1. tetragonal Hf₃Ti₉In₃Mo₈Pd(100) surface (No. 123): ML-r²SCAN surface formation energy 2.1 J/m^2
2. orthorhombic SrAg₂GeS₄(100) surface (No. 23): ML-r2SCAN+rVV10 ionization energy 5.4 eV
3. amorphous Al35Ta28Mg25Si12 oxide: an ML model of a learned potential density 4.6 g/cm^3
4. orthorhombic VW₃Pd₄ (No. 47): ML-r²SCAN bulk modulus 244 GPa
5. Pt2Sn3 on AlAs(001): ML-r²SCAN interfacial energy γ 0.7 J/m^2
6. monoclinic Ga₇BN₈ (No. 8): ML-HSE06+D3 enthalpy of formation -0.6 eV per atom
7. AlSb/AlGaSb (Al content 37.5%), pseudomorphic on GaSb(001): ML-HSE06 + SOC (remark: this method failed a lab check) valence-band edge of AlSb above that of Al₀.₃₇₅Ga₀.₆₂₅Sb -0.3 eV
8. trigonal Ho₃Ga₅NiGe (No. 149): ML-r²SCAN shear modulus G 59 GPa
9. monoclinic CuC₂N₄H₃ (No. 14), H vacancy defect, growth conditions giving the lowest defect formation energy: ML-r2SCAN with HSE06 band edges (remark: further charges may be stable) defect formation enthalpy with the Fermi energy at midgap 1.1 eV
10. LiNb8Si4AuSe2 (P-42m): ML-r²SCAN plasma energy ħω_p 2.7 eV
11. monoclinic Ba₂RaWO₆ (No. 14), O vacancy defect: ML-DD-RSH-CAM (remark: further charges may be stable) ε(+/0) − Ev 4.9 eV
12. amorphous As₂₅Sb₂₄Te₂₉Se₂₂: ML-r2SCAN+rVV10 (remark: a learned potential made the glass) formation energy 0.0 eV per atom
13. tetragonal BeCoNiO₄ (No. 91), 300 K: ML-r2SCAN+U isotopically pure κph 36 W/mK
14. orthorhombic La₆Mg₅AgMo₇W₅ (No. 65): ML-r²SCAN enthalpy of formation 0.0 eV per atom
15. tetragonal LaNb₂Ge₂(101) surface (No. 139): ML-r²SCAN electron work function 3.6 eV
16. tetragonal Li₄Ta₃TiO₁₀ (No. 79): ML-r²SCAN shear modulus G 84 GPa
17. solid solution of arsenic in copper at a temperature of 600 K: ML-r²SCAN grain boundary segregation free energy -0.6 eV
18. amorphous SiO₂/HfO₂ with a mixed-oxide dipole layer (75% Ca, 25% Ti): ML-r²SCAN (remark: a learned potential made the glass; this method failed a lab check; the HfO2 is largely crystalline) threshold voltage shift -0.66 V
19. YbSe (Fm-3m): ML-r2SCAN+rVV10 plasma energy ħω_p 1.1 eV
20. MgCdTe2 (R3m), neutral Te vacancy, Te-rich: ML-r²SCAN formation enthalpy 3.0 eV
21. triclinic LiTl₂AlCl₆ (No. 2): ML-r²SCAN estimated E_gap 4.5 eV
22. rhombohedral Sr₆LaPd₁₇ (No. 160): ML-r²SCAN bulk modulus 99 GPa
23. spinel-type MgGa₂O₄(001) with a Nb(110) overlayer: ML-r2SCAN+rVV10 (remark: this method failed a lab check) reversible work per unit area to separate the interface into two free surfaces 1.5 J/m^2
24. trigonal HfOS (No. 156): ML-r2SCAN+rVV10 average LTC at 300 K excluding isotope scattering, from r2SCAN Boltzmann transport calculations 17 W/mK